Neural-network predictions for known or invented materials:

monoclinic SnCoSr [C2/m]; ML-r2SCAN meta-GGA; intensity reflection coefficient at 550 nm: 45.7 %
La3Al2Pd3Ba [Amm2]; ML-r2SCAN meta-GGA; intensity reflection coefficient at 550 nm: 51.8 %
rhombohedral Y6NSn [R32]; ML-r2SCAN meta-GGA; intensity reflection coefficient at 550 nm: 46.0 %
AlSn3Sb3 [P63/mmc]; ML-r²SCAN+rVV10; intensity reflection coefficient at 550 nm: 69.7 %
Ti3VRh12 [P4/mmm]; ML-r2SCAN meta-GGA; intensity reflection coefficient at 550 nm: 69.3 %
triclinic Co2Fe4Sc8N7 [P-1]; ML-r2SCAN meta-GGA; intensity reflection coefficient at 550 nm: 39.8 %
orthorhombic GaCu2Pt5 [Pbam]; ML-r2SCAN meta-GGA; intensity reflection coefficient at 550 nm: 65.0 %
tetragonal Ga2Co4Sr [P42/mnm]; ML-r2SCAN meta-GGA; intensity reflection coefficient at 550 nm: 56.9 %
orthorhombic InY2 [Pnma]; ML-r2SCAN meta-GGA; intensity reflection coefficient at 550 nm: 48.5 %
orthorhombic InScLa2 [Pmmm]; ML-r2SCAN meta-GGA; intensity reflection coefficient at 550 nm: 61.6 %
tetragonal V2PbO2 [I4/mmm]; ML-r2SCAN meta-GGA; intensity reflection coefficient at 550 nm: 44.9 %
monoclinic Ni9In2 [C2/m]; ML-r2SCAN meta-GGA; intensity reflection coefficient at 550 nm: 61.4 %